ML estimates for materials that may not exist (not simulated directly).

an ML model of the study of adsorption in HSE06+D4 (starting from r2SCAN's structures) run on Ag8Fe2Zn4Al5 (space group Pm, no. 6), (100) face finished: adsorption energy ΔE_H calculated with HSE06+D4 = -0.10 eV